These calculated values have been blurred a little, so none is exact

Compound & Symmetry & System & Functional & Remark & Result \\
\hline
ferroelectric orthorhombic HfO2 & - & La_Hf–Vac_O pair & approximate HSE & - & transition level ε(0/-) measured from the VBM 4.26 eV \\
4H-SiC & - & As_Si–C_i pair & approximate HSE & - & transition level ε(+/0) measured from the VBM 1.88 eV \\
rhombohedral LaAlO3 & - & Vac_O–H_i pair & approximate HSE & the atom fills the vacancy & transition level ε(3+/+) measured from the VBM 2.42 eV \\
monoclinic ZrO2 & P21/c & Hf_Zr–Vac_O pair & approximate HSE & at or just beyond a band edge in HSE06 & transition level ε(-/2-) measured from the VBM 5.34 eV \\
α-GaN & - & Sc_Ga–Ga_i pair & approximate HSE & Sc_Ga–Ga_i(+1) has rearranged away from the named sites; the host may rearrange around Sc_Ga–Ga_i(-1) & transition level ε(+/-) measured from the VBM 2.86 eV \\
α-quartz SiO2 & - & C_O–Cu_i pair & approximate HSE & - & transition level ε(0/-) measured from the VBM 5.27 eV \\